Estimates, from a fitted model

compound | ML-estimated Debye temperature Θ_D [kelvin]
CuIr2Te3.88S0.12: 159
Mn2.15Rh4.95Co0.05B2: 348
BeCoSi: 666
TmZn5FeGe6: 328
CrSiSe3: 262
SrCdAs: 224
TiB2Ir2: 335
CeCu2.1Fe0.1Si2: 374
MnSn2Ge3: 285
CrAs4: 333
LaBiRh: 199
CaCu2As1.5Sb0.5: 242
Ho2Tl2CuS5: 215
Yb3Mg3IrRh: 196
Au2Mo3C: 311
CeNi4As12 [Im-3]: 352
Fe0.37Ni0.63: 443
TmCd4: 204
ScNi2Si0.02B1.98C [I4/mmm]: 526
CoRuAs: 331
Ca3Te0.06S1.94Se: 382
CaRh2Sb2 [P-3m1]: 230
LaCd2Ir3: 230
RbMoP2HO9: 319